Neural-network predictions for real and hypothetical materials (not first-principles results).

Calculations on phosphorus incorporated on the sulfur sublattice in Y3CuSnS7 (yttrium copper tin sulfide) [P6_3] with ML-r2SCAN with HSE06 band edges (remark: further charges may be stable) yield an E(0/1−) - E_VBM of 0.98 eV. With ML-r2SCAN with HSE06 band edges, we obtain for the ErZn12–β-Ga2O3(100) interface (remark: this method failed a lab check; 4f levels left out) an electron barrier height of 0.21 eV. With ML-r²SCAN, we obtain for a neutral manganese vacancy in Mn2NbSe6 (manganese niobium selenide) [C2/m] (manganese chemical potential at its upper limit) a formation enthalpy of 3.00 eV. Calculations on Ca4Mg4Sn7GeN16 [Pc] with ML-r2SCAN+rVV10 yield a bulk modulus K of 121 GPa. Calculations on Nd2Sn2S7 (neodymium tin sulfide) [Fd-3m] with ML-r²SCAN yield a static k value of 17.8. With ML-r²SCAN, we obtain for GaGeTe glass (atomic ratio Ga:Ge:Te = 18:36:46) (remark: a learned potential made the glass) a DC dielectric constant of 21.9. Calculations on LuTa deposited on a-HfSiO4 with ML-r²SCAN (remark: a learned potential made the glass) yield an unrelaxed Wad of 2.80 J/m2. Calculations on Cu2MnHfS4 (copper manganese hafnium sulfide) [Cc] with ML-r2SCAN+rVV10 yield a predicted band-gap energy of 1.21 eV. With ML-r²SCAN, we obtain for Sc2Fe2As2C [C2/m] a G-modulus of 54 GPa. Calculations on BiFeTeSe glass (atomic ratio Bi:Fe:Te:Se = 20:18:31:31) with ML-r²SCAN (remark: a learned potential made the glass) yield a DC dielectric constant of 27.6. Calculations on Si–Sn–O glass (22 at.% Si, 11.3 at.% Sn and 66.7 at.% O) with ML-r2SCAN+rVV10 (remark: a learned potential made the glass) yield a mass per unit volume of 3.49 g cm⁻³. With ML-r2SCAN+rVV10, we obtain for Cs2Zn2SiTeSe4 [P-1] a G-modulus of 8.4 GPa. Calculations on Al vacancy in Ti2Au2AlSi [Pm] (in the growth that favours it most) with ML-r2SCAN with HSE06 band edges (remark: further charges may be stable) yield a formation energy (EF = Eg/2) of 2.44 eV. Calculations on Sc2CaSb (scandium calcium antimonide) [Amm2] with ML-r²SCAN yield an intraband plasma frequency of 1.81 eV. With ML-r²SCAN, we obtain for Si–B–Al–Zr–O–N glass (25.7 at.% Si, 11.4 at.% B, 1.2 at.% Al, 1.2 at.% Zr, 36.3 at.% O and 24.2 at.% N) (remark: a learned potential made the glass) a DC dielectric constant of 5.53. Calculations on a sulfur vacancy in ordered W0.25Mo0.75S2 [P4] (at the chemical potential limit most favorable to the defect) with ML-r2SCAN+rVV10 with HSE06 band edges (remark: further charges may be stable) yield a formation energy (EF = Eg/2) of 1.66 eV. With ML-r2SCAN+rVV10, we obtain for the (1 -2 0) face of CuMnSe2 (copper manganese selenide) [P-1] a surface energy σ of 0.46 J/m2. Calculations on Cd2SnSiP4 [I-4] with ML-r²SCAN yield an optical permittivity ε_opt of 9.9. Calculations on the LaPd5–Ga2AsSb(110) interface with ML-r²SCAN yield a γ_int of -0.36 J/m2. Calculations on NiNbO3 (nickel niobium oxide) [P-1] with ML-r²SCAN yield an effective mass of electrons of 3.8 m_e. With ML-r2SCAN+rVV10, we obtain for BaThCl6 (barium thorium chloride) [Pmma] a hole effective mass of 2.37 m_e. With ML-r²SCAN, we obtain for Ba2Ca4Ag3SbS9 [P-1] (300 K) an isotopically pure lattice thermal conductivity of 0.87 W/mK. With ML-r²SCAN, we obtain for LaY6ScB48 (lanthanum yttrium scandium boride) [Cmmm] a bulk modulus K of 186 GPa. With ML-r²SCAN, we obtain for GeSbTeSe glass (atomic ratio Ge:Sb:Te:Se = 29:26:9:36) (remark: a learned potential made the glass) a DC dielectric constant of 27.1.